Values estimated by a neural network for possibly hypothetical materials (not calculations):

When RbSe4Te3 in P6_3/mmc is calculated with ML-r2SCAN+rVV10, the estimated Eg is 0.00 eV.

We ran ML-r2SCAN+rVV10 on Na3SiOs6Cl28 in P-1 and found that its effective mass of holes is 9.6 m_0.

When CuO6SiY2 in C2/m is calculated with ML-r2SCAN, the compression modulus is 151 GPa.

When a-Ge37Ga9S54 is calculated with ML-r2SCAN+D3 (remark: a learned potential made the glass), the form. energy is -0.30 eV per atom.